# Output of a DFT surrogate (not simulated directly)

## Mo (110) in contact with MoSi₂ (101) (molybdenum disilicide type)
ML-r²SCAN+rVV10 results
remark: this method failed a lab check
separation work: 4.6 J m⁻²

## Cd₂ZnTe₃ in Cc, No. 9, Mg replacing Zn (Mg_Zn), in the growth limit that most favours this defect
ML-r²SCAN+rVV10 with HSE06 band edges results
remark: further charges may be stable
formation energy with the Fermi level at midgap: 0.0 eV

## MnTiF₆ (manganese hexafluorotitanate) in I4/mmm, No. 139
ML-hybrid DFT (HSE06) results
estimated band gap: 3.7 eV

## Si₃N₄ (silicon nitride) in P2₁/m, No. 11, at T = 300 K
ML-DFT (r2SCAN) results
isotope-pure lattice thermal conductivity (LTC): 126 W m⁻¹ K⁻¹

## Y₁₂Ni₆Au in Im3̄, No. 204
ML-DFT (r2SCAN) results
shear modulus G: 23 GPa

## Os₂Sc(103) surface in I4/mmm, No. 139
ML-RPBE results
work function φ: 4.2 eV

## V2MnIr3 in Cmmm
ML-DFT (r2SCAN) results
E_form: -0.5 eV atom⁻¹

## GaPSb (Sb content 37.5%)–AlGaSb (Al content 18.75%) heterointerface on InAs(001)
ML-HSE06 + SOC results
remark: this method failed a lab check
valence-band edge of GaP₀.₆₂₅Sb₀.₃₇₅ above that of Al₀.₁₈₇₅Ga₀.₈₁₂₅Sb: -0.1 eV

## Mo₃Os/AlAs (001)
ML-r²SCAN with HSE06 band edges results
remark: this method failed a lab check
Schottky barrier Φn: 0.9 eV

## Ti₂Rh₃Ga(112̄1) surface in P6̄2m, No. 189
ML-DFT (r2SCAN) results
surface energy per unit area: 2.0 J m⁻²

## ZrRhSb in F4̄3m, No. 216, Sb–Zr exchange defect, charge: 0
ML-DFT (r2SCAN) results
site-exchange energy for two neighboring atoms: 4.3 eV

## olivine-type calcium orthogermanate, diffusion of interstitial Ca, ion charge: 2, path: the easiest
ML-HSE06 on a learned potential's paths results
migration energy: 0.5 eV